At the ML-r2SCAN+rVV10 level, a Pb(111)/FeSi-structured CoSi(110) stack (remark: this method failed a lab check) shows a contact angle (CA) of 0 deg. At the ML-r2SCAN+rVV10 level, a Co(0001)/scheelite-structured CaWO₄(001) stack (remark: this method failed a lab check) shows a contact angle (CA) of 134 deg. According to ML-r2SCAN+rVV10, a Pt(111)/ThH2-structured Pt₂Si(100) stack (remark: this method failed a lab check) has a contact angle (CA) of 46 deg. At the ML-r2SCAN+rVV10 level, a Pt(111)/Ta-ended ε-Fe2N-structured Ta₂N(101̄1) stack (remark: this method failed a lab check) shows a contact angle (CA) of 0 deg. At the ML-r2SCAN+rVV10 level, Mo(110) on BaF2(111) (fluorite structure) (remark: this method failed a lab check) shows a contact angle (CA) of 144 deg. According to ML-r2SCAN+rVV10, a Ni(001)/anti-CdI2-structured Ta₂C(0001) stack (remark: this method failed a lab check) has a contact angle (CA) of 11 deg. According to ML-r2SCAN+rVV10, a Rh(001)/anti-CdI2-structured Ta₂C(0001) stack (remark: this method failed a lab check) has a contact angle (CA) of 2 deg. According to ML-r2SCAN+rVV10, a W(110)/C(110) (diamond type) stack (remark: this method failed a lab check) has a contact angle (CA) of 61 deg.